Values estimated by a neural network for known or invented materials

amorphous Al45Hf41Ta14 oxide | ML-r²SCAN+rVV10 (remark: a learned potential made the glass) | Young's modulus E: 145 GPa
amorphous 85.4ZnO–4.2Ga2O3–6.2MgO–4.2WO3 (mol%) | ML-r²SCAN+rVV10 (remark: a learned potential made the glass) | Young's modulus E: 90 GPa
amorphous Bi0.53B0.38Si0.09O1.345N0.133 | ML-r²SCAN+rVV10 (remark: a learned potential made the glass) | Young's modulus E: 51 GPa
Sb34Ta26Ag40 glass | ML-r²SCAN+rVV10 (remark: a learned potential made the glass) | Young's modulus E: 61 GPa
Fe89B6Co5 glass | ML-r2SCAN (remark: a learned potential made the glass; the modulus is about 15% above a fully relaxed glass's) | Young's modulus E: 151 GPa
amorphous 70.9In2O3–20.5WO3–8.5SnO2 (mol%) | ML-r²SCAN+rVV10 (remark: a learned potential made the glass) | Young's modulus E: 99 GPa
amorphous Sc71Si29 | ML-r2SCAN (remark: a learned potential made the glass; the modulus is about 15% above a fully relaxed glass's) | Young's modulus E: 85 GPa
amorphous Ge21Ag4S50Te25 | ML-r²SCAN+rVV10 (remark: a learned potential made the glass) | Young's modulus E: 19 GPa
amorphous 47.4ZrO2–37TiO2–15.6Y2O3 (mol%) | ML-r²SCAN+rVV10 (remark: a learned potential made the glass) | Young's modulus E: 128 GPa
amorphous Al35Hf33Ta27Zr5 oxide | ML-r²SCAN+rVV10 (remark: a learned potential made the glass) | Young's modulus E: 132 GPa
amorphous 41.8Al2O3–58.2SrO (mol%) | ML-r²SCAN+rVV10 (remark: a learned potential made the glass) | Young's modulus E: 82 GPa
amorphous 71.6BaO–13.6Ta2O5–8ZrO2–6.8HfO2 (mol%) | ML-r²SCAN+rVV10 (remark: a learned potential made the glass) | Young's modulus E: 51 GPa
amorphous Te52H20Co28 (2.361 g/cc) | ML-r²SCAN+rVV10 (remark: a learned potential made the glass) | Young's modulus E: 49 GPa
amorphous Ge25Sb66Te9 | ML-r²SCAN+rVV10 (remark: a learned potential made the glass) | Young's modulus E: 36 GPa
amorphous C63Ge33B4 oxide | ML-r²SCAN+rVV10 (remark: a learned potential made the glass) | Young's modulus E: 39 GPa
amorphous C70Co30 (2.391 g/cc) | ML-r²SCAN+rVV10 (remark: a learned potential made the glass) | Young's modulus E: 251 GPa